AlPS4 (I-4, No. 82), (1 0 0)-oriented surface, from the bulk band edges | ML-r²SCAN | ionization potential 6.99 eV
AgYSrTe3 (Cmcm, No. 63), (0 0 1)-oriented surface, from the bulk band edges | ML-r2SCAN+rVV10 | ionization potential 4.85 eV
Al4SiO8 (P-1, No. 2), (1 1 -1)-oriented surface, from the bulk band edges | ML-HSE06 | ionization potential 9.41 eV
PbSe2 (Pa-3, No. 205), (1 0 0)-oriented surface, from the bulk band edges | ML-HSE06 | ionization potential 4.21 eV